# ML estimates for real and hypothetical materials (not first-principles results)

We ran ML-r2SCAN meta-GGA on W-Zn glass (21 at.% Zn, balance W) (remark: a learned potential made the glass) and found that its density is 16.43 g/cm³.